Output of a DFT surrogate:

Q: What does ML-r2SCAN give for MnScSe2 in P63/mmc?
A: The estimated band gap is 0.09 eV.

Q: What does ML-r2SCAN+rVV10 give for the interface between Ni (111) and delafossite-structured PdCoO2 (01−12) (remark: this method failed a lab check)?
A: The work of separation is 2.59 J m-2.